Estimated by a model fitted to DFT

With ML-predicted HSE06, we obtain for As on O's site next to interstitial Be in monoclinic HfO2 [P21/c] a binding energy (positive if they attract) (As_O(+1) + Be_i(+2) → As_O–Be_i(+3)) of 0.1 eV.

With ML-HSE06, we obtain for the Be-B pair (Be_C–B_C) in 4H-SiC a binding energy (positive if they attract) (B_C(-1) + Be_C(-2) → B_C–Be_C(-3)) of -1.03 eV.